Estimates from a network trained on simulations for materials that may not exist (not first-principles results).

| crystal | symmetry | case | functional | remark | result |
|---|---|---|---|---|---|
| I4/mmm La2O2Te(103) on P-4m2 Ga2AsP(001) [zincblende (100)] | - | - | ML-r2SCAN+rVV10 with HSE06 band edges | - | valence offset (film less substrate) -0.56 eV |
| Na2Mn(CO3)2 | C2 | (100) surface, from the bulk band edges | ML-HSE | - | ionization energy 5.58 eV |
| ScIn2CrS6 | R3 | V_{Cr}⁰ defect, under chromium-rich conditions | ML-r²SCAN | - | defect formation energy 5.47 eV |
| interface of β-AlIn0.25Ga0.75O3 with β-(Al0.75Ga0.25)2O3, (001) orientation, at the in-plane lattice constant of β-Ga2O3 | - | - | an ML model of a dielectric-dependent hybrid + spin-orbit coupling | this method failed a lab check | hole barrier from the first layer into the second 0.15 eV |
| Sr3ZrSe5 | Cmcm | - | ML-r²SCAN | - | energy of formation -2.03 eV/atom |
| Ge4TeS3 | R3m | neutral Te vacancy, Te-rich | ML-r2SCAN+rVV10 | - | defect formation energy 1.27 eV |
| Ir2Au | Pnma | V_{Au}⁰ defect, under gold-rich conditions | ML-r²SCAN | - | defect formation energy 0.66 eV |
| YMn4Ni2AgO12 | Cmmm | V_{O}⁰ defect, under oxygen-rich conditions | ML-r²SCAN | - | defect formation energy 2.85 eV |
| URh3As | I4mm | (100) slab | ML-r²SCAN | - | adsorption energy of N by r2SCAN -1.40 eV |
| InP/GaAs0.1875Sb0.8125 on InP(001) | - | - | ML-HSE06 + spin-orbit coupling | this method failed a lab check | hole barrier from the first layer into the second -1.11 eV |
| Na4Nb2Se7 | P-3m1 | (10-11) slab, from the bulk band edges | ML-HSE | - | ionization energy 5.30 eV |
| a-Si0.77As0.19Ti0.04 | - | - | ML-r2SCAN+rVV10 | a learned potential made the glass | Young's modulus 85 GPa |
| D0a Cu3Al (100)/hexagonal SrCuAs (11-20) | - | - | ML-r2SCAN+rVV10 | this method failed a lab check | work of separation 1.72 J/m² |
| Sr3Ca3SiGeO10 | P-1 | (011) slab | ML-r²SCAN | - | ionization energy 4.70 eV |
| Na2UTe3 | C2/m | - | ML-HSE | - | estimated band gap 1.77 eV |
| CsYF4 | C2/m | - | ML-r²SCAN | - | static permittivity 7.1 |
| CaTi3C2N2 | I4/mmm | - | ML-r²SCAN | - | energy of formation -1.24 eV/atom |
| Ga3BC3 | P6_3cm | - | ML-r²SCAN | - | mean electron mass 0.40 m_e |
| Ba2Mg10Te11Se2 | R-3m | - | ML-r2SCAN, averaged at 300 K, over all directions | - | mean hole mass 0.90 mₑ |
| La2Ni3 on BP(001) | - | - | ML-r²SCAN | - | interface energy -0.65 J/m² |
| Rb2SnBi2S7 | P-1 | - | ML-HSE | - | estimated band gap 2.32 eV |
| Al15Si6Te4As3S8 | C2/m | - | ML-r²SCAN | - | electronic permittivity by r2SCAN 6.62 |
| Tl2Ag2TiTe4 | P4_2/mcm | - | ML-r²SCAN | - | static permittivity 24.5 |
| Re(0001) on Ta2C(01−12) (anti-CdI2 structure) | - | - | ML-r2SCAN+rVV10 | this method failed a lab check | work of separation 4.31 J/m² |